{"formula": "ordered In0.5Ga0.5P", "sg": "R3m", "case": "silver interstitial defect, in the growth that favours it most", "xc": "ML-r2SCAN with HSE06 band edges", "remark": "further charges may be stable", "formation energy ΔEf with the Fermi level at the center of the bandgap [eV]": 1.7}
{"formula": "ordered In0.875Ga0.125P", "sg": "F-43m", "case": "cobalt interstitial defect", "xc": "an ML model of the study of a defect (r2SCAN+rVV10, against HSE06's band edges)", "remark": "further charges may be stable", "mid-gap defect formation energy in the most favourable chemical-potential limit [eV]": 2.1}
{"formula": "Y3Cu3Sb4", "sg": "I-43d", "case": "hydrogen interstitial defect, in the growth that favours it most", "xc": "ML-r2SCAN with HSE06 band edges", "remark": "further charges may be stable", "formation energy ΔEf with the Fermi level at the center of the bandgap [eV]": 1.5}
{"formula": "Bi6ZnO7(PO4)2", "sg": "C2", "case": "interstitial Cu, in the growth that favours it most", "xc": "ML-r2SCAN with HSE06 band edges", "remark": "further charges may be stable", "formation energy ΔEf with the Fermi level at the center of the bandgap [eV]": 1.3}
{"formula": "Ca2SeS", "sg": "P4/mmm", "case": "interstitial Ca, in the growth that favours it most", "xc": "ML-r2SCAN+rVV10 with HSE06 band edges", "remark": "further charges may be stable", "formation energy ΔEf with the Fermi level at the center of the bandgap [eV]": 2.0}
{"formula": "Mg2TaN3", "sg": "C2/c", "case": "Mg on Ta's site, in the growth that favours it most", "xc": "ML-r2SCAN with HSE06 band edges", "remark": "further charges may be stable", "formation energy ΔEf with the Fermi level at the center of the bandgap [eV]": 2.7}
{"formula": "La3TaO7", "sg": "Cmcm", "case": "Zr on Ta's site", "xc": "an ML model of the study of a defect (r2SCAN, against HSE06's band edges)", "remark": "further charges may be stable", "mid-gap defect formation energy in the most favourable chemical-potential limit [eV]": -0.8}
{"formula": "LiBiSI2", "sg": "Cmcm", "case": "bismuth vacancy, in the growth that favours it most", "xc": "ML-r2SCAN with HSE06 band edges", "remark": "further charges may be stable", "formation energy ΔEf with the Fermi level at the center of the bandgap [eV]": 1.6}